These calculated values have been blurred a little, so none is exact

We ran approximate HSE06 on interstitial Li beside Mn substituting for Ga in alpha-GaN and found that its E_B (neutral) is 2.24 eV. When a complex of a Ge atom occupying an Al site and Zr at an Al site in α-Al2O3 in R-3c is calculated with approximate HSE06 (remark: some electrons of Ge_Al–Zr_Al(-3) may be the host's own; some electrons of Ge_Al–Zr_Al(-4) may be the host's own; Ge_Al–Zr_Al(-4) may not be converged; the host may rearrange around Ge_Al–Zr_Al(-4)), the -3/-4 ionization level above the VBM is 7.97 eV. When the B_Si-C_Si complex in quartz (SiO2) in P3221 is calculated with approximate HSE06, the binding energy for E_F pinned at mid-gap is 0.01 eV. We ran approximate HSE06 on the Si_Hf-Ti_Hf pair in monoclinic HfO2 and found that its energy lowering upon pairing, Si_Hf(+1) + Ti_Hf(0) → Si_Hf–Ti_Hf(+1) is 0.9 eV. When the -2 state of Zr_In with a neighbouring V_In in InP in F-43m (zinc-blende) is calculated with approximate r2SCAN, the migration barrier (in all three dimensions) is 1.67 eV. We ran approximate r2SCAN on the Si_Ge-V_Ge pair carrying total charge -2 in Ge (diamond-cubic, unpaired electrons: 2) (remark: The lowest form has the vacancy as far from the guest as the definition allows, so they may repel, and be kept together only by the definition; At the lowest form or the saddle a carrier is only weakly bound, and spreads over much of the supercell; If the spin changes on the way, to 0 unpaired electrons, the barrier in r2SCAN could be as low as 0.39 eV; If the spin changes on the way, to 0 unpaired electrons, the barrier in HSE06 could be as low as 0.41 eV) and found that its migration barrier (in all three dimensions) is 0.27 eV. When H at an interstitial site next to Ga on the Hf sublattice in HfZrO4 in Pc (an ordered alloy) is calculated with approximate HSE06, the 0/-2 level relative to the VBM is 4.74 eV. We ran approximate HSE06 on substitutional F on the O sublattice next to N on the O site in monoclinic ZrO2 (remark: F_O–N_O(+5) may not be converged) and found that its energy of the +5/+3 transition above the valence band top is 1.49 eV. When P on the Ge sublattice and Si on the Ge sublattice side by side in quartz-type GeO2 is calculated with approximate HSE06, the fixed-charge binding energy for P_Ge(+1) + Si_Ge(0) → P_Ge–Si_Ge(+1) is -0.49 eV. We ran approximate r2SCAN on Mn migration by the vacancy mechanism in CoSi2 in Fm-3m (fluorite-type, on Co's site, paired with a vacancy of Co) (remark: The search reached its limit of time before it had tried every likely hop, so a lower path is likelier than usual) and found that its energy barrier for diffusion (excluding formation) (at least along [0 1 1]) is 2.91 eV. We ran approximate HSE06 on a vacancy of As next to interstitial H in B3 AlAs and found that its binding energy at E_F = the valence band's top is 0.38 eV. When substitutional O on the N site and the Li-on-Al substitution on neighbouring sites in wurtzite AlN is calculated with approximate HSE06, the complex binding energy, Li_Al(0) + O_N(+1) → Li_Al–O_N(+1) is 1.17 eV. We ran approximate HSE06 on the F_O-F_O complex in cubic Y2O3 and found that its 0/-1 level relative to the VBM is 5.4 eV. When the Na_Cu-V_Cu pair in cuprite Cu2O is calculated with approximate HSE06, the complex binding energy, Na_Cu(0) + v_Cu(-1) → Na_Cu–v_Cu(-1) is 0.8 eV. When Cu_Ti with a neighbouring V_Ti in TiN (rock-salt) is calculated with approximate r2SCAN, the hopping barrier for long-range diffusion (in all three dimensions) is 2.89 eV. We ran approximate HSE06 on Si at an interstitial site as a nearest neighbour of Al on the Si sublattice in diamond cubic Si in Fd-3m (remark: Al_Si–Si_i(+1) has rearranged away from the named sites) and found that its binding energy (positive if they attract) (between neutral defects) is 1.44 eV.